Machine-learning estimates, not calculations

Within estimated r2SCAN+rVV10, cubic ScNi₂ (110)/cubic Ir (111) is found to have a work of separation of 4.93 J/m². rhombohedral Ba₂NF (101̄4)/orthorhombic SrSnO₃ (010) was studied in estimated r2SCAN+rVV10, where its work of separation equals 2.83 J/m². orthorhombic RuB₂ (110)/cubic Au (110) was studied in estimated r2SCAN+rVV10, where its work of separation equals 2.68 J/m². tetragonal Ta₃B₂ (100)/hexagonal MoP (101̄1) was studied in estimated r2SCAN+rVV10, where its work of separation equals 4.31 J/m². cubic TaN (100)/rhombohedral BaNiF₆ (101̄0) was studied in estimated r2SCAN+rVV10 (remark: this method failed a lab check: work of separation), where its work of separation equals 3.38 J/m². Within estimated r2SCAN+rVV10, P-31c Ti3O(0001) on Fm-3m Co2MnSi(111) is found to have a work of separation of 4.87 J/m². Within estimated r2SCAN+rVV10, cubic AcH₂ (110)/tetragonal ZrO₂ (100) (remark: this method failed a lab check: work of separation) is found to have a work of separation of 1.23 J/m². Within estimated r2SCAN+rVV10, TiSi₂ (001) (Cmcm)/tetragonal V₃B₂ (201) is found to have a work of separation of 3.87 J/m².